Estimates, from a fitted model

# ML-estimated bulk modulus [gigapascals]; ML-estimated thermal conductivity k [W/(m K)]; ML-estimated Debye temperature [kelvin]; ML-estimated average atomic volume [Å³]
CaSi3Pd5 | 138, 18.4, 297, 15.90
AgFe3Se2S8 | 51, 2.09, 301, 18.84
Bi10K9Se15 | 29.3, 0.79, 161, 31.9
Ba3Cu3V4Se16 | 30.4, 0.85, 187, 25.1
AlCo4CsO8 | 117, 4.02, 406, 12.00
Co2Ba3O6 | 104, 1.66, 303, 15.59
Ag3VTe4 | 19.5, 0.82, 129, 30.1
Cu3K2P3 | 37.9, 5.4, 272, 20.8